compound & functional & remark & Young modulus [GPa] \\
\hline
amorphous boron silicon oxynitride (Si/(B+Si) = 0.45, N/(N+O) = 0.07) & ML-r²SCAN+rVV10 & a learned potential made the glass & 43 \\
amorphous Ta$_{0.64}$Si$_{0.33}$Hf$_{0.03}$O$_{2.32}$ & ML-r²SCAN+rVV10 & a learned potential made the glass & 80 \\
amorphous boron silicon lanthanum oxynitride (Si/(B+Si+La) = 0.24, La/(B+Si+La) = 0.17, N/(N+O) = 0.24) & ML-r²SCAN+rVV10 & a learned potential made the glass & 69 \\
amorphous Ni6Se86Te8 & ML-r²SCAN+rVV10 & a learned potential made the glass & 14 \\
amorphous Ag44Se40Te16 & ML-r²SCAN+rVV10 & a learned potential made the glass & 33 \\
amorphous Ta$_{0.55}$H$_{0.21}$N$_{0.14}$Si$_{0.1}$ (2.115 g/cc) & ML-r²SCAN+rVV10 & a learned potential made the glass & 191 \\
amorphous Se$_{0.73}$Sb$_{0.16}$As$_{0.11}$ & ML-r²SCAN+rVV10 & a learned potential made the glass & 16 \\
amorphous Ta70Bi18B12 oxide & ML-r²SCAN+rVV10 & a learned potential made the glass & 78 \\
amorphous Al$_{0.52}$La$_{0.29}$Hf$_{0.19}$O$_{1.59}$ & ML-r²SCAN+rVV10 & a learned potential made the glass & 113 \\
amorphous Si$_{0.54}$Pb$_{0.46}$O$_{1.54}$ & ML-r²SCAN+rVV10 & a learned potential made the glass & 42 \\
amorphous Te$_{0.79}$Hf$_{0.21}$O$_x$ & ML-r²SCAN+rVV10 & a learned potential made the glass & 54 \\
amorphous hafnium lutetium oxynitride (Lu/(Hf+Lu) = 0.29, N/(N+O) = 0.41) & ML-r²SCAN+rVV10 & a learned potential made the glass & 149 \\
amorphous Sr$_{0.39}$La$_{0.35}$Ba$_{0.26}$O$_{1.17}$ & ML-r²SCAN+rVV10 & a learned potential made the glass & 50 \\
amorphous Si95Ca5 oxynitride with 43% N & ML-r²SCAN+rVV10 & a learned potential made the glass & 140 \\
amorphous Ga$_{0.51}$Sn$_{0.41}$Hf$_{0.08}$O$_{1.75}$ & ML-r²SCAN+rVV10 & a learned potential made the glass & 131 \\
amorphous Hf$_{0.5}$Nb$_{0.18}$Al$_{0.18}$Zr$_{0.14}$O$_2$ & ML-r²SCAN+rVV10 & a learned potential made the glass & 136 \\
amorphous Si$_{0.65}$N$_{0.3}$O$_{0.05}$ (2.254 g/cc) & ML-r²SCAN+rVV10 & a learned potential made the glass & 122 \\
amorphous In$_{0.28}$Te$_{0.28}$Ge$_{0.23}$As$_{0.21}$ & ML-r²SCAN+rVV10 & a learned potential made the glass & 38 \\
amorphous Ni46Fe33Hf17Ga4 & ML-r2SCAN & a learned potential made the glass; the modulus is about 15% above a fully relaxed glass's & 125 \\
amorphous hafnium niobium zirconium oxynitride (Nb/(Hf+Nb+Zr) = 0.23, Zr/(Hf+Nb+Zr) = 0.07, N/(N+O) = 0.5) & ML-r²SCAN+rVV10 & a learned potential made the glass & 159 \\
amorphous Se$_{0.38}$Te$_{0.34}$In$_{0.28}$ & ML-r²SCAN+rVV10 & a learned potential made the glass & 26 \\
amorphous B51Al49 oxynitride with 24% N & ML-r²SCAN+rVV10 & a learned potential made the glass & 116 \\
amorphous Si-N-B (6 at.% N and 4 at.% B, balance Si, 2.483 g/cc) & ML-r²SCAN+rVV10 & a learned potential made the glass & 128 \\
amorphous H$_{0.57}$O$_{0.43}$ (2.215 g/cc) & ML-r²SCAN+rVV10 & a learned potential made the glass & 106 \\